YCdZn in P-62m by ML-r²SCAN -> free-carrier plasma frequency 3.67 eV
Au7Hf5 in Immm by ML-r²SCAN -> bulk modulus 156 GPa
Ag (111) [Fm-3m]/ZnSnP2 (101) [I-42d] contact by ML-r²SCAN+rVV10 with HSE06 band edges (remark: this method failed a lab check) -> electron Schottky barrier 1.03 eV
Pd3Te in Cmcm by ML-r²SCAN -> free-carrier plasma frequency 4.03 eV
a-Al2O3 covered by RuV by ML-r²SCAN (remark: a learned potential made the glass; this method failed a lab check) -> effective work function 4.14 eV
Co alloyed with Mg (T = 550 K) by ML-r²SCAN -> free energy of grain boundary segregation -0.53 eV
PdScF6 in P42nm by ML-r²SCAN -> effective mass of electrons 4.4 m0
amorphous lanthanum yttrium oxynitride (Y/(La+Y) = 0.41, N/(N+O) = 0.2) by ML-r²SCAN (remark: a learned potential made the glass) -> energy of formation -2.79 eV atom⁻¹
amorphous Ge0.11Si0.2Sb0.2Se0.49 by ML-r²SCAN+D3 (remark: a learned potential made the glass) -> energy of formation -0.18 eV atom⁻¹
IrSi3P3 in P21 by ML-r²SCAN -> effective mass of electrons 0.56 m0
GaCu2PtLa4 in R-3m by ML-r²SCAN -> estimated electronic band gap 0.00 eV
As2O3 in P-1, point defect Ge(As) by ML-DD-RSH-CAM (remark: further charges may be stable) -> (+/0) thermodynamic transition level above the valence band edge 1.90 eV